Calculated results with some random noise added

A pair made of Si-site Mg and Si-site Al in beta-silicon nitride was studied in approximate DFT-HSE06, where its transition level above valence band (0/-1) equals 0.76 eV. Within approximate DFT-r2SCAN, Wᵢ diffusion in SnO (tin monoxide) [P4/nmm] (tetragonal, doubly positive, unpaired electrons: 2) (remark: The search reached its limit of time before it had tried every likely hop, so a lower path is likelier than usual; r2SCAN's barrier changed by +0.36 eV from the smaller supercell to the larger, so it may not be converged in the cell's size; If the spin changes on the way, to 0 unpaired electrons, the barrier in r2SCAN could be as low as 2.15 eV; If the spin changes on the way, to 0 unpaired electrons, the barrier in HSE06 could be as low as 2.08 eV) is found to have a migration barrier (within the (0 0 1) plane) of 2.37 eV. A pair made of a P-on-In antisite and P-site O in InP (indium phosphide) was studied in approximate DFT-HSE06, where its transition level above valence band (+3/+1) equals -0.06 eV. Within approximate DFT-HSE06, O-site C in rutile tin dioxide [P4₂/mnm] is found to have a transition level above valence band (+2/-1) of 1.69 eV. Within approximate DFT-HSE06, a pair made of Al-site Hf and O-site F in sapphire (alumina) is found to have a binding energy (positive if they attract) (between neutral defects) of 1.53 eV. Within approximate DFT-HSE06, a pair made of Hf-site Nb and Hf-site Ca in baddeleyite-type hafnium oxide is found to have a binding energy (positive if they attract) (Ca_Hf(-2) + Nb_Hf(0) → Ca_Hf–Nb_Hf(-2)) of -0.02 eV. A pair made of a H interstitial defect and Si-site As in alpha-quartz silica was studied in approximate DFT-HSE06, where its binding energy (positive if they attract) (between neutral defects) equals 4.46 eV. Within approximate DFT-HSE06, Hfᵢ diffusion in ZnS (zinc sulfide) [F-43m] (zinc-blende, net charge +4) (remark: In r2SCAN a form with the displaced host atom further from the guest, or the host further rearranged, lies up to 0.3 eV below the lowest compact form) is found to have a migration barrier (in all three dimensions) of 1.19 eV. Within approximate DFT-HSE06, a pair made of a H interstitial defect and a Zn vacancy in InGaZnO₄ (IGZO) [P2/m] (chemically ordered alloy) (remark: the host may rearrange around v_Zn–H_i(+1)) is found to have a transition level below conduction band (+1/-1) of 2.23 eV. Within approximate DFT-HSE06, a pair made of C-site S and C-site P in 4H-silicon carbide [P6₃mc] is found to have a binding energy (positive if they attract) (P_C(+1) + S_C(+2) → P_C–S_C(+3)) of -0.7 eV. Within approximate DFT-HSE06, a B-vacancy complex in Si (silicon) is found to have a binding energy (positive if they attract) (B_Si(-1) + v_Si(+1) → B_Si–v_Si(0)) of 0.63 eV. Within approximate DFT-HSE06, a pair made of a Zr vacancy and Hf-site Ta in HfZrO₄ (HZO) [Pc] (chemically ordered alloy) (remark: Ta_Hf–v_Zr(+1) can rearrange into a lower defect; the host may rearrange around Ta_Hf–v_Zr(+1); Ta_Hf–v_Zr can rearrange into a lower defect; v_Zr(0) can rearrange into a lower defect; the host may rearrange around v_Zr(0); v_Zr can rearrange into a lower defect) is found to have a binding energy (positive if they attract) (Ta_Hf(+1) + v_Zr(0) → Ta_Hf–v_Zr(+1)) of 0.44 eV.